Machine-learning estimates, not calculations

| compound | functional | work of separation [J m⁻²] |
|---|---|---|
| tetragonal Sn(101)/tetragonal CuMnAs(100) stack | ML-r2SCAN+rVV10 | 1.53 |
| NaCl-type HoN(100)/spinel MgIn2S4(100) stack | ML-r2SCAN+rVV10 | 0.7 |
| trigonal CdAs2O6(10-10)/tetragonal SrO2(001) stack | ML-r2SCAN+rVV10 | 0.92 |
| orthorhombic IrGe(011)/L12 ScRh3(100) stack | ML-r2SCAN+rVV10 | 3.54 |